Note: every value here is a machine-learned estimate of the named method's result; none was calculated or measured. Some random noise has been added.

Using ML-DFT-HSE06, we find that the binding energy of the complex (positive if bound) for neutral defects for W on the Ge site neighboring vanadium on the Ge site in zinc-blende Si₀.₅Ge₀.₅ (F-43m, chemically ordered alloy) is 1.09 eV.
The work of separation that ML-DFT-r2SCAN assigns to Tl(0001) on Mo2C(110) (ζ-Fe2N type) with S at an areal density of 10.9 nm^-2 between them (remark: not checked against measurements) is 0.7 J/m^2.
For the segregation energy of As substituting for Si placed at the Ni3Ge-on-Si(001) interface (remark: an idealized interface), ML-DFT-r2SCAN yields about -0.5 eV.
At the ML-DFT-HSE06 level, the incremental binding energy (separate cluster and interstitial minus the combined complex, all neutral) for a monovacancy with one Be substituted in its first shell in diamond cubic Si with the Mo interstitial attached is 3.1 eV.
For a system consisting of the interface between Cu(111) and Pd2Si(10-11) (Fe2P type) containing 5.9 N atoms per square nanometre (remark: not checked against measurements), the ML-DFT-r2SCAN impurity-modified work of separation is about 2.2 J/m^2.
